* VSnMnO<sub>6</sub> in P312, trigonal: ML-HSE06 hybrid DFT predicted band gap 1.53 eV